Estimates, from a fitted model

# ML-estimated volume per atom [Å³]
Gd2Cu2S5: 19.22
VWO4: 10.69
Ce(CuSe)3: 20.3
K3Ta5O14: 14.20
Ba2Li3Al3Sn2H8: 15.54
K2Ge(SbO3)2: 17.05
Pr2ZnGeO6: 11.92
Cu4I2NiO12: 12.01
MgGe2H10: 12.13
MgAs (Pbca): 21.7
Nb6H5FN3O4: 10.03
Ag5Se2Cl: 21.3
SrIn2C8O8: 14.76